amorphous Y₂₃.₉Si₁₁.₆La₄.₄O₄₉.₃N₁₀.₈ | an ML model of a learned potential | density (d): 4.73 g/cm3
Ba5 Se4 Te1(010) (Immm, no. 71), from the bulk band edges | ML-hybrid DFT (HSE06) | VBM depth below vacuum: 4.80 eV
H5 Li4 Ni1 (I4/mmm, no. 139) | ML-DFT (r2SCAN) | heat of formation: -0.35 eV atom⁻¹
Ge2 Pd1 S3 Se1 (I4/mcm, no. 140) | ML-r2SCAN+rVV10, quasi-harmonic to first order | r²SCAN orientation-averaged coefficient of linear thermal expansion at room temperature: 10.7 ppm/°C